Machine-learning estimates, not calculations

ML-r²SCAN+rVV10 gives the tetragonal Ta₂Ni(101)/hexagonal VB₂(101̄1) interface a work of separation of 4.77 J/m². ML-r²SCAN+rVV10 gives P4/mbm Nb3B2(100) on P4/mbm Mo3B2(100) a work of separation of 7.86 J/m². ML-r²SCAN+rVV10 predicts that the rock-salt TbAs(100)/orthorhombic BaPdS₂(010) interface (remark: this method failed a lab check: work of separation) has a work of separation of 0.71 J/m². ML-r²SCAN+rVV10 gives Ni(111) on Zr-ended SrZrO3(101) (orthorhombic perovskite structure) (remark: this method failed a lab check: a work of adhesion's change between two substrates) a work of separation of 1.6 J/m². ML-r²SCAN+rVV10 gives Pm-3n Cr3Si(100) on Fm-3m TaC(100) a work of separation of 3.77 J/m². ML-r²SCAN+rVV10 predicts that the cubic TiPtGe(100)/orthorhombic BaTiO₃(100) interface has a work of separation of 1.48 J/m². ML-r²SCAN+rVV10 predicts that Fm-3m Pt(110) on P-62m TaN(10-10) has a work of separation of 4.78 J/m². ML-r²SCAN+rVV10 gives the fcc Cu(100)/wurtz-stannite Cu₂HgSiS₄(010) interface (remark: this method failed a lab check: work of separation) a work of separation of 1.2 J/m². ML-r²SCAN+rVV10 predicts that the orthorhombic Nb₂B₃(111)/cubic RuAl(110) interface has a work of separation of 4.07 J/m². ML-r²SCAN+rVV10 predicts that the cubic MgAu(100)/cubic InSb(100) interface (remark: this method failed a lab check: work of separation) has a work of separation of 1.5 J/m². ML-r²SCAN+rVV10 gives P42/mnm MoO2(100) on P-31c Ti3O(10-10) a work of separation of 3.38 J/m². ML-r²SCAN+rVV10 gives the tetragonal CuMnAs(100)/cubic YH₂(111) interface a work of separation of 2.04 J/m².